Estimated by a model fitted to DFT

ML-estimated r2SCAN+rVV10 run on film of Co2B(211) on Hf(10-10) finished: ideal work of separation (W_sep) = 4.68 J/m²
ML-estimated r2SCAN+rVV10 run on film of NbPd3(101) on LaOS(110) (remark: this method failed a lab check: work of separation) finished: ideal work of separation (W_sep) = 2.52 J/m²
ML-estimated r2SCAN+rVV10 run on film of Hf5Ge3(10-10) on cubic GaN(110) (remark: this method failed a lab check: work of separation) finished: ideal work of separation (W_sep) = 3.56 J/m²
ML-estimated r2SCAN+rVV10 run on film of InAs(110) on PbSe(100) finished: ideal work of separation (W_sep) = 0.32 J/m²
ML-estimated r2SCAN+rVV10 run on film of ThP(100) on V2B3(111) finished: ideal work of separation (W_sep) = 2.27 J/m²
ML-estimated r2SCAN+rVV10 run on R-3m KNdS2(0001) on P-3m1 MgO2H2(0001) finished: ideal work of separation (W_sep) = 0.26 J/m²
ML-estimated r2SCAN+rVV10 run on film of SrHfO3(010) on Sr2Nb2O7(010) finished: ideal work of separation (W_sep) = 1.25 J/m²
ML-estimated r2SCAN+rVV10 run on film of Ag3Sn(100) on YCu5(10-10) finished: ideal work of separation (W_sep) = 2.18 J/m²
ML-estimated r2SCAN+rVV10 run on film of MgPd(100) on Sr(10-10) finished: ideal work of separation (W_sep) = 2.29 J/m²
ML-estimated r2SCAN+rVV10 run on film of In(110) on CaSe(100) (remark: this method failed a lab check: work of separation) finished: ideal work of separation (W_sep) = 0.44 J/m²
ML-estimated r2SCAN+rVV10 run on film of V(110) on ZrSi2(010) finished: ideal work of separation (W_sep) = 5.13 J/m²
ML-estimated r2SCAN+rVV10 run on film of Sn(110) on FeAl6(001) finished: ideal work of separation (W_sep) = 1.76 J/m²
ML-estimated r2SCAN+rVV10 run on film of CaCN2(01-12) on KBr(110) finished: ideal work of separation (W_sep) = 0.45 J/m²
ML-estimated r2SCAN+rVV10 run on film of CoSi2(110) on Ho(10-11) finished: ideal work of separation (W_sep) = 3.68 J/m²
ML-estimated r2SCAN+rVV10 run on film of YPd3(111) on Ag3Sn(001) finished: ideal work of separation (W_sep) = 2.61 J/m²
ML-estimated r2SCAN+rVV10 run on film of SrMg(100) on SrSnO3(010) (remark: this method failed a lab check: work of separation) finished: ideal work of separation (W_sep) = 3.22 J/m²
ML-estimated r2SCAN+rVV10 run on film of Ta3Al2C(100) on Rb2PtCl6(100) (remark: this method failed a lab check: work of separation) finished: ideal work of separation (W_sep) = 0.84 J/m²
ML-estimated r2SCAN+rVV10 run on film of Ni2Ge(100) on NdAlO3(01-12) (remark: this method failed a lab check: work of separation) finished: ideal work of separation (W_sep) = 1.49 J/m²
ML-estimated r2SCAN+rVV10 run on film of cubic C(111) on CsF(110) finished: ideal work of separation (W_sep) = 0.31 J/m²
ML-estimated r2SCAN+rVV10 run on P4/mmm MnAl(001) on Pnma Sb2Se3(100) (remark: this method failed a lab check: work of separation) finished: ideal work of separation (W_sep) = 1.97 J/m²
ML-estimated r2SCAN+rVV10 run on Be(0001) on HfO2(001) (baddeleyite structure) (remark: this method failed a lab check: a work of adhesion's change between two substrates) finished: separation work = 1.31 J/m²
ML-estimated r2SCAN+rVV10 run on P42/mnm MoO2(100) on P63/mmc Ti2InN(0001) finished: ideal work of separation (W_sep) = 4.27 J/m²
ML-estimated r2SCAN+rVV10 run on Pt3Sn(111) on TaN(110) (rock salt structure) (remark: this method has passed no lab check, and failed one on pairs that react) finished: separation work = 3.58 J/m²
ML-estimated r2SCAN+rVV10 run on film of FeCo(110) on Ti3AlN(100) finished: ideal work of separation (W_sep) = 3.99 J/m²